# Predictions of a model fitted to DFT for real and hypothetical materials (not simulated directly)

Formula, Space group, Case, Functional, Remark, Predicted surface bandgap Eg [eV]
Sr4As2O (1 0 1) surface, I4/mmm, -, ML-r²SCAN+rVV10, -, 1.1
Ba2MoO3F4 (0 1 0) surface, Cc, -, ML-r²SCAN, -, 3.2
Na2CdGeSe3S (0 1 0) surface, Cm, -, ML-r²SCAN, -, 1.8
Ca2Co2O5 (0 1 0) surface, Cc, -, ML-r²SCAN, -, 0.6
BaPr2MnO5 (1 0 3) surface, I4/mcm, -, ML-r²SCAN, 4f levels left out, 2.1
MoSbS4 (0 1 -2) surface, P1, -, ML-r²SCAN+rVV10, -, 0.6
SrCa3FeBi3O16 (1 0 0) surface, P-1, -, ML-r²SCAN, -, 1.0
MnFe2AlSe4 (0 0 1) surface, I-42m, -, ML-r²SCAN, -, 0.2
Ca5Sb3Cl, P63/mcm, (10-11) surface, ML-r²SCAN, -, 0.3
CuIn2PSe2, I-4m2, (116) surface, ML-r²SCAN+rVV10, -, 0.1
K2PtTe2 (0 0 1) surface, F222, -, ML-r²SCAN, -, 1.1
K2PdBr4, P4/mmm, (100) surface, ML-r²SCAN+rVV10, -, 1.4